Surrogate-model predictions

{"formula": "HfO2", "sg": "P21/c", "case": "interstitial nitrogen diffusion, monoclinic, charge +3", "xc": "ML-estimated HSE06", "migration enthalpy [eV]": 1.58}